Machine-learning estimates, not calculations

Task: estimate the surrogate r²SCAN+rVV10 result for P6/mmm HfB2(10-11) on R3m NiS(11-20).
Answer: work of separation W_sep 2.59 J/m²

Q: What does surrogate r²SCAN+rVV10 give for a tetragonal CoPt(001)/tetragonal TaTe4(100) junction?
A: The work of separation W_sep is 1.85 J/m².

Task: estimate the surrogate r²SCAN+rVV10 result for a hexagonal Ru(0001)/hexagonal NdGa2(0001) junction.
Answer: work of separation W_sep 3.96 J/m²

Task: estimate the surrogate r²SCAN+rVV10 result for a tetragonal NbTe4(100)/trigonal Co2AlSi2(11-20) junction.
Answer: work of separation W_sep 1.05 J/m²

Task: estimate the surrogate r²SCAN+rVV10 result for a rhombohedral NiS(11-20)/monoclinic Ga2Se3(010) junction (remark: this method failed a lab check: work of separation).
Answer: work of separation W_sep 0.94 J/m²

Q: What does surrogate r²SCAN+rVV10 give for a tetragonal MoSi2(110)/high-temperature BaGeO3(001) junction (remark: this method failed a lab check: work of separation)?
A: The work of separation W_sep is 0.9 J/m².

Task: estimate the surrogate r²SCAN+rVV10 result for Fm-3m Ac(111) on P6422 TaSi2(10-10).
Answer: work of separation W_sep 2.63 J/m²

Task: estimate the surrogate r²SCAN+rVV10 result for a trigonal IrGe4(10-11)/cubic PbSe(100) junction (remark: this method failed a lab check: work of separation).
Answer: work of separation W_sep 0.78 J/m²

Task: estimate the surrogate r²SCAN+rVV10 result for a cubic YIr2(110)/Cu3Au-type HfIr3(110) junction.
Answer: work of separation W_sep 5.61 J/m²

Q: What does surrogate r²SCAN+rVV10 give for a cubic HfRu(100)/orthorhombic perovskite BaTiO3(100) junction (remark: this method failed a lab check: work of separation)?
A: The work of separation W_sep is 2.87 J/m².

Task: estimate the surrogate r²SCAN+rVV10 result for a cubic Mo3Si(100)/cubic Ar(100) junction (remark: this method failed a lab check: work of separation).
Answer: work of separation W_sep 0.2 J/m²

Task: estimate the surrogate r²SCAN+rVV10 result for a body-centered cubic Nb(100)/cubic LaRu2(111) junction.
Answer: work of separation W_sep 3.57 J/m²